Approximate values from a learned model for known or invented materials (not calculations):

crystal & symmetry & case & theory & remark & result \\
\hline
Re(0001) on a δ-NbN(100) substrate & - & - & ML-r2SCAN+rVV10 & this method failed a lab check & interface separation energy 3.4 J m-2 \\
Ru & #194 & isolated Se solute atom & ML-DFT (r2SCAN) & - & dissolution energy from the elemental solute 1.9 eV \\
CuC6Co2H4SCl & Ima2 & - & ML-r2SCAN+rVV10 & without LO-TO splitting & maximum zone-center phonon frequency (no LO-TO splitting) 2890 1/cm \\
largely disordered Ta$_{3}$Be/amorphous Al$_{2}$O$_{3}$, interfacial oxygen 2 nm⁻² & - & - & ML-DFT (r2SCAN) & a learned potential made the glass & work of separation with slabs frozen at the interface geometry 3.1 J m-2 \\
Gd$_{3}$Hf$_{16}$TiMn$_{4}$Sb$_{8}$ & #115 & - & ML-DFT (r2SCAN) & - & formation energy from the elements -0.5 eV per atom \\
BaSi$_{2}$Te$_{2}$N$_{2}$ & #60 & bismuth-for-silicon substitution (Bi$_\text{Si}$), in the growth that favours it most & ML-r2SCAN with HSE06 band edges & further charges may be stable & defect formation energy at mid-gap 2.6 eV \\
amorphous HfO$_{2}$–TiO$_{2}$–BaO–ZrO$_{2}$ (54 mol% HfO$_{2}$, 23 mol% TiO$_{2}$, 13 mol% BaO, 10 mol% ZrO$_{2}$) & - & - & ML-r2SCAN+rVV10 & a learned potential made the glass & Young's modulus 115 GPa \\
MnPdAuIn & #216 & - & ML-DFT (r2SCAN) & - & plasma energy ħω_p 7.4 eV \\
CoAl7 & P-6m2 & (0001) surface & ML-DFT (r2SCAN) & - & r²SCAN ΔE$_{ads}$(C) 2.7 eV \\
GaB3SeS3 & C2/m & - & ML-DFT (r2SCAN) & - & shear modulus μ 24 GPa \\
Li$_{3}$TaZnSeF$_{14}$ & #4 & - & ML-r2SCAN+rVV10 & - & formation energy from the elements -2.9 eV per atom \\
Al$_{5}$As$_{3}$Te$_{3}$ & #8 & - & ML-DFT (r2SCAN) & - & shear modulus μ 31 GPa \\
Ca$_{3}$TiO$_{5}$ & #62 & - & ML-r2SCAN+U & - & estimated band gap 3.9 eV \\
Ca$_{2}$Zr$_{3}$Zn$_{3}$CuIr$_{4}$ & #157 & - & ML-DFT (r2SCAN) & - & formation energy from the elements -0.6 eV per atom \\
Ti$_{9}$Al$_{2}$Ru$_{18}$B$_{8}$ & #127 & - & ML-DFT (r2SCAN) & - & formation energy from the elements -0.8 eV per atom \\
amorphous Y0.7B0.3O1.5 on Si3Ge & - & - & ML-r2SCAN with hybrid band edges & a learned potential made the glass; this method failed a lab check & conduction band offset (Y$_{0.7}$B$_{0.3}$O$_{1.5}$ minus Si$_{3}$Ge) 2.3 eV \\
Ca$_{2}$Ni$_{3}$Ga$_{9}$(10-1) slab & #15 & - & ML-DFT (r2SCAN) & - & WF 3.7 eV \\
largely disordered AuZr/amorphous Al$_{2}$O$_{3}$ & - & - & ML-DFT (r2SCAN) & a learned potential made the glass; this method failed a lab check & metal gate effective work function 3.8 eV \\
Y10ScBi4S7 & C2/m & - & ML-r2SCAN+rVV10 & - & B$_{0}$ 80 GPa \\
ordered Sr$_{0.5}$Ca$_{0.5}$O(011) slab & #62 & - & ML-RPBE & - & O adsorption energy (RPBE) 1.7 eV \\
monolayer MoSSe (Se side down) on a Fe(100) electrode & - & - & ML-r2SCAN+rVV10 & - & unrelaxed interfacial cleavage energy 1.1 J m-2 \\
Si3N4 & P63/m & Ag on Si's site & ML-PBE0 & further charges may be stable & E(0/-) - E$_{VBM}$ 1.5 eV \\
Zr3Ir on InAlP2(001) & - & - & ML-r2SCAN with HSE06 band edges & this method failed a lab check & n-SBH 0.9 eV \\
LaYSi12 & P4/mmm & - & ML-DFT (r2SCAN) & - & plasma energy ħω_p 4.9 eV \\
HfNiSn & #216 & temperature: 300 & ML-DFT (r2SCAN) & - & directionally averaged lattice thermal conductivity κ$_{l}$ at room temperature for a monoisotopic composition (Peierls–Boltzmann equation, r2SCAN) 20 W/m·K \\
Bi5Sb4O & I4/m & (001) surface & ML-DFT (r2SCAN) & - & WF 4.1 eV \\
amorphous Hf69Sn20As11 oxide & - & - & ML-r2SCAN+rVV10 & a learned potential made the glass & Young's modulus 133 GPa \\
La(111) on top of CrB-type VB(101) & - & - & ML-r2SCAN+rVV10 & this method failed a lab check & work of interfacial separation per unit area 3.1 J m-2 \\
P21/m HfSe3(001) on P63/mmc LiO(10-10) & - & - & ML-r2SCAN+rVV10 & this method failed a lab check & interface separation energy 0.3 J m-2 \\
I4/mmm Pa(110) on Pm-3m ScAl3(100) & - & - & ML-r2SCAN+rVV10 & this method failed a lab check & interface separation energy 2.9 J m-2 \\
amorphous In63Ge22Si15 oxide & - & - & ML-r2SCAN+rVV10 & a learned potential made the glass & mass density 5.7 g/cm^3 \\
amorphous WO$_{3}$–ZrO$_{2}$–SiO$_{2}$ (66 mol% WO$_{3}$, 28 mol% ZrO$_{2}$, 6 mol% SiO$_{2}$) & - & - & ML-r2SCAN+rVV10 & a learned potential made the glass & mass density 5.2 g/cm^3 \\